We used a machine-learned model to estimate what the named method would give for every value below; these are not calculations or measurements. Some random noise has been added.

Estimated HSE06 binding energy (neutral pair relative to its separate neutral parts, positive if bound) for substitutional Mn on the Ge site immediately neighbouring one H atom in place of a host Ge atom in germanium: 1.11 eV.
The interfacial work of separation (both surfaces relaxed, impurity retained by the one that binds it more strongly) obtained with estimated r2SCAN+rVV10 for antifluorite-type Na2O(111) coated with Ir(111), with 0.11 ML of Al at the boundary (remark: this method failed a lab check: a work of adhesion's change between two substrates) is 1.9 J/m².
Evaluating the pair stabilization energy (energy saved by combining two neutral defects into a neutral complex) for interstitial Mn and the Mn_i defect in adjacent positions in the Si lattice with estimated HSE06 gives 1.82 eV.
For the binding energy (cost of moving the two defects far apart, all species neutral) of the Hf_i defect and the H-on-P substitution in adjacent positions in the InP (F-43m) lattice, estimated HSE06 yields 2.20 eV.
Going by estimated r2SCAN, the relaxed work of separation for an overlayer of Sn(100) on rhombohedral trifluoride-type AlF3(01-12) with N at an areal density of 8.3 nm^-2 at the buried interface (remark: not checked against measurements) should be 0.1 J/m2.
Estimated r2SCAN predicts the relaxed work of separation (impurity left on the energetically preferred surface) for the Pt(001)/α-cristobalite-type SiO2(101) boundary decorated with C at 8.2 atoms per nm² (remark: not checked against measurements) to be 0.3 J/m².
The table lists the estimated HSE06 pair binding energy (energy of the isolated neutral defects minus that of the neutral pair) for the Cu interstitial as a nearest neighbour of substitutional Si on the Ge site in GeO2 (P42/mnm) as 0.5 eV.
Question: For substitutional Mg on the Si site at the interface between Be and Si(110) (remark: an idealized interface), what is the best-site segregation energy (interface minus semiconductor interior) in estimated r2SCAN? Answer: -2.93 eV.
As for an interface holding N at 10.9 atoms per nm² between Mg(0001) and LaB6(111) (calcium hexaboride structure) (remark: this method has passed no lab check, and failed one on pairs that react), the film-substrate work of separation (including relaxation, with the impurity remaining on the surface where it is more stable) with estimated r2SCAN+rVV10 comes out at 2.3 J/m2.
In estimated r2SCAN, the work of separation (relaxed, with the impurity staying on whichever surface gives the lower energy) associated with Rh(111) deposited over B at 12.7 atoms per nm² on β-YF3-type YF3(010) (remark: not checked against measurements) is 0.1 J/m2.
Modelling the Bi-on-Si substitution at the Si(001) face beneath a layer of Ta2AlC (MAX phase) (remark: an idealized interface) with estimated r2SCAN, one finds that the segregation energy is about -0.57 eV.
If you need the pair dissociation energy (energy needed to split the neutral pair into isolated neutral defects) for an interstitial Zn atom and Ca at a site normally held by Ge in adjacent positions in the germanium lattice, estimated HSE06 gives 2.4 eV.
Checked the estimated HSE06 capture energy (drop in energy on adding one neutral interstitial to the neutral cluster) for the vacancy-dopant cluster Si2V in germanium after capturing interstitial Ti and got 3.3 eV.
The predicted pair dissociation energy (energy needed to split the neutral pair into isolated neutral defects) for the first-neighbour pair formed by the Nb-on-N substitution and the Sc-on-N substitution in orthorhombic Si2N2O, using estimated HSE06, is 0.4 eV.
The entry for the Tl/Ge(110) heterointerface hosting a single B atom replacing Ge (remark: an idealized interface) records the estimated r2SCAN energy of segregation (dopant at the optimal interface site minus dopant in the semiconductor) as -0.34 eV.
Note on interstitial Zn at the junction of Nb and Si(110) (remark: an idealized interface): interfacial dopant segregation energy with estimated r2SCAN is -1.81 eV.
Evaluating the binding energy (energy released when two neutral defects form a neutral pair) for substitutional Mn adjacent to Ge on a host lattice site in Si (Fd-3m) with estimated HSE06 gives about 0.08 eV.
